Fe3Ga on a Cd2SeTe(110) substrate / ML-r2SCAN with HSE06 band edges (remark: this method failed a lab check) / n-type barrier height -0.15 eV
MgGa2TiO6 (Pm) / ML-HSE06 hybrid DFT / predicted Eg 4.52 eV